Machine-learning estimates, not calculations

Calculations on a K-for-Cd substitution adjacent to a vanadium interstitial in cubic cadmium telluride with ML-estimated HSE yield a binding energy (positive = bound) for K(Cd)¹⁻ + vanadium(i)¹⁺ -> (K(Cd)-vanadium(i))⁰ of 0.48 eV.
Calculations on a Mn-for-Ga substitution adjacent to a Se-for-N substitution (Mn(Ga)–Se(N)) in α-gallium nitride with ML-HSE (remark: shallow levels aren't counted) yield a (2+/1+) level relative to the valence band maximum of 0.33 eV.
With estimated HSE, we obtain for a Sn-for-Si substitution adjacent to a Ti-for-C substitution (Sn(Si)–Ti(C)) in 4H-silicon carbide (remark: shallow levels aren't counted) a (1+/0) level relative to the valence band maximum of 1.06 eV.
With surrogate HSE, we obtain for a Ga-for-Si substitution adjacent to a Li-for-Si substitution (Ga(Si)–Li(Si)) in β-silicon nitride (space group P6_3/m) (remark: shallow levels aren't counted) a (2−/3−) level relative to the valence band maximum of 2.46 eV.
Calculations on Cr hopping between interstitial positions in cubic Si (silicon) (space group Fd-3m) (diamond-cubic, 1+ charge state) with surrogate r²SCAN yield a migration barrier of 0.73 eV.
With estimated HSE, we obtain for an As-for-O substitution adjacent to a F-for-O substitution (As(O)–F(O)) in theta-alumina a binding energy (positive = bound) for EF = Ev + Eg/2 of 1.07 eV.
Calculations on a Cu interstitial adjacent to a Li interstitial (Cu(i)–Li(i)) in alpha-quartz silica with estimated HSE (remark: shallow levels aren't counted) yield a (3+/2+) level relative to the valence band maximum of 0.89 eV.
Calculations on Lu migration by the vacancy mechanism in NiSi2 (space group Fm-3m) (fluorite-type, on Si's site, paired with a vacancy of Si) with ML-predicted r²SCAN yield a migration barrier of 2.15 eV.
Calculations on an As-for-O substitution adjacent to a Be-for-Ga substitution (As(O)–Be(Ga)) in β-gallium oxide (space group C2/m) with ML-HSE yield a binding energy (positive = bound) for EF = Ev + Eg/2 of 1.57 eV.
With ML-predicted HSE, we obtain for Bi on Si's site next to interstitial Co in zinc-blende SiGe (space group F-43m) (an ordered alloy) a binding energy (positive = bound) for n-type limit, EF = Ec of 0.47 eV.
With ML-HSE, we obtain for Al on the N site adjacent to a Zr-for-Al substitution (Al(N)–Zr(Al)) in wurtzite aluminum nitride (space group P6_3mc) (remark: shallow levels aren't counted) a (1−/2−) level's depth below the conduction band minimum of 0.19 eV.
With estimated HSE, we obtain for a B-for-Ga substitution adjacent to a Sc-for-Ga substitution (B(Ga)–Sc(Ga)) in ZB gallium arsenide a binding energy (positive = bound) for neutral defects of 0.06 eV.